Surrogate-model predictions for possibly hypothetical materials.

compound & space group & method & shear modulus [GPa] \\
\hline
rhombohedral K$_3$CuTe$_2$ & R$\bar{3}$c & ML-r²SCAN+rVV10 & 5.5 \\
hexagonal ScPt & P6$_3$/mmc & ML-r2SCAN meta-GGA & 41.2 \\
rhombohedral SrMg$_2$Zn$_2$Sn$_2$ & R$\bar{3}$m & ML-r2SCAN meta-GGA & 26.2 \\
cubic Ba$_6$Ga$_{23}$ & Fm$\bar{3}$m & ML-r²SCAN+rVV10 & 33.1 \\